1. amorphous As33Si25Se42: ML-r2SCAN+D3 (remark: a learned potential made the glass) predicted Eg excluding tail states 1.87 eV
2. InxGa1−xSb (x = 0.125)/GaAs1−xSbx (x = 0.9375), (001) orientation, at the in-plane lattice constant of GaSb: ML-HSE06 + SOC (remark: this method failed a lab check) valence band discontinuity ΔEv (positive if higher in In0.125Ga0.875Sb) 0.06 eV
3. monolayer GeS on PdTe2: ML-r2SCAN+rVV10 unrelaxed work of separation W_sep 0.34 J m-2
4. La2ZnS4 in No. 227: ML-r2SCAN meta-GGA r2SCAN-calculated ε_inf 5.85
5. BaHoGa2Sn2C in I4mm: ML-r2SCAN meta-GGA shear modulus 32.2 GPa
6. Sc3Ru2Cu in No. 123: ML-r2SCAN meta-GGA bulk modulus B0 126 GPa
7. Ca4Sb2Te in No. 122: ML-r2SCAN+rVV10 predicted energy band gap 1.54 eV
8. PbCu16Zn7Si8S32 in No. 8: ML-HSE06 hybrid DFT high-frequency dielectric constant ε∞ 6.26
9. amorphous Mg80Sc20 oxide: ML-r2SCAN+rVV10 (remark: a learned potential made the glass) energy of formation ΔEf -3.05 eV per atom
10. LaIrInGe in No. 129: ML-r2SCAN meta-GGA intraband plasma frequency 4.42 eV
11. melt-quenched amorphous Mo0.8Ti0.12Y0.08: ML-r2SCAN meta-GGA (remark: a learned potential made the glass) mass density ρm 8.68 g/cm³
12. MgZr on amorphous SiO2: ML-r2SCAN meta-GGA (remark: a learned potential made the glass) unrelaxed work of separation 1.35 J m-2
13. Al2O3–CrMo interface, interfacial oxygen 4.5 nm⁻²: ML-r2SCAN meta-GGA (remark: a learned potential made the glass) unrelaxed work of separation 1.95 J m-2
14. Pt host with V solute at T = 900 K: ML-r2SCAN meta-GGA free energy of solute segregation to grain boundaries 0.02 eV
15. TiTaGe2As2 in No. 99, neutral As monovacancy (VAs), in the arsenic-rich limit: ML-r2SCAN meta-GGA ΔEf 1.95 eV
16. Pt3Sn(111) on CaWO4(001) (scheelite structure): ML-r2SCAN+rVV10 with HSE06 band edges electron barrier height 1.61 eV
17. amorphous Ta73P19Si8 oxide: ML-r2SCAN+rVV10 (remark: a learned potential made the glass) energy of formation ΔEf -2.89 eV per atom
18. C14H12Ni3Mo2O12 in P-1, at 300 K: ML-r2SCAN+rVV10 monoisotopic lattice thermal conductivity 2.05 W m-1 K-1
19. CCaAs2O7 in P-1: ML-r2SCAN meta-GGA bulk modulus B0 46.9 GPa
20. V3W3Zn2 in R32: ML-r2SCAN meta-GGA shear modulus 97 GPa
21. Sr4Hf3O10 in No. 139: ML-HSE06 hybrid DFT high-frequency dielectric constant ε∞ 3.72
22. amorphous Si9Ge8S8Te75: ML-r2SCAN+D3 (remark: a learned potential made the glass) per-atom formation energy 0.02 eV per atom
23. ordered Gd5In2.25Ga0.75 in No. 146: ML-r2SCAN meta-GGA αV/3 at room temperature 12.4 ppm/°C
24. Hf22Sc4Si6B45 in No. 65: ML-r2SCAN meta-GGA shear modulus 207 GPa